Estimates, from a fitted model

Columns: ML-estimated band gap E_g [electronvolts]; ML-estimated energy of formation [eV/atom]; ML-estimated compression modulus [gigapascals]
BaLi2SnS3.4Se0.6 is 2.82 -1.43 36.8
RbTmGa3Bi9S20 is 1.48 -0.65 37.9
LuO2 is 5.13 -3.35 185
Gd2TiInO6 is 3.49 -3.23 162
Mo0.1W0.9O0.62Se1.38 is 1.48 -0.96 63
Gd4Ga2O9 is 5.21 -3.31 128
ZnIn2Se2.61Te1.39 is 1.71 -0.63 34.5
Mg2CoS4 is 1.62 -1.10 69